Predictions of a model fitted to DFT for known or invented materials (not first-principles results):

monolayer HfSe2/TaS2 by ML-r²SCAN+rVV10 -> unrelaxed W_sep 0.26 J/m2
Mn2F3Br (space group P3m1) by ML-hybrid DFT (HSE06) -> predicted E_gap 4.23 eV
KLaW2O8 (potassium lanthanum tungsten oxide) (space group C2/c, No. 15), (110) surface, from the bulk band edges by ML-DFT (r2SCAN) -> ionization potential (IP) 6.76 eV
Al2Fe11Mo3O24 (aluminum iron molybdenum oxide) (space group P-1, No. 2) by ML-r²SCAN+U -> mh* 8.9 mₑ